Output of a DFT surrogate for materials that may not exist (not calculations):

Formula  Space group  System  Method  Isotopically pure lattice thermal conductivity [W/m·K]
AlInTeO6  P42nm  at 300 K  ML-r²SCAN+U  17.8